# Properties predicted by machine learning for possibly hypothetical materials (not simulated directly)

ML-r2SCAN+U run on CaV4O9 (P4/n, no. 85), T = 300 K finished: isotopically pure lattice thermal conductivity = 8.1 W/(m K)
ML-HSE06 run on NiAg2O4 (P41212, no. 92) finished: predicted band gap = 1.48 eV
ML-r2SCAN run on ordered Sr0.5Ca1.5GeRh3 (C2/m, no. 12) (remark: without LO-TO splitting) finished: highest zone-center phonon = 284 cm-1
ML-r2SCAN run on La3YZr4O14 (R-3m) finished: hole mass = 1.73 m_e
ML-r2SCAN run on ScNi2Pr (Fm-3m, no. 225), neutral vacancy on the nickel sublattice, nickel chemical potential at its upper limit finished: formation energy = 0.36 eV
ML-r2SCAN run on Y3MgInAu2Al2 (Amm2, no. 38) finished: bulk modulus = 84 GPa
ML-r2SCAN run on amorphous (HfO2)0.684(La2O3)0.23(Lu2O3)0.086 (remark: a learned potential made the glass) finished: static dielectric constant = 20.7
ML-HSE06 run on Ta2Mo2O11 (R-3m, no. 166) finished: electronic permittivity = 3.90
ML-r2SCAN run on Nb3ScS6 (P6322, no. 182), neutral vacancy on the sulfur sublattice, sulfur chemical potential at its upper limit finished: formation energy = 4.08 eV
ML-r2SCAN run on B7InBi2Te2 (I4/mmm) finished: plasma frequency = 3.69 eV
ML-r2SCAN run on ScVAl2 (P4/mmm), (102) surface finished: work function = 4.01 eV
ML-r2SCAN run on Ti2AlN–GaAs(001) interface finished: interface energy = -0.41 J/m²